## SnPbCu6 (Pmm2)
ML-r²SCAN results
ħω_p: 6.35 eV

## Yb2SiS4 (P21/m), S on Si's site
ML-HSE results
remark: further charges may be stable
(+1/0) donor level above the valence band: 0.38 eV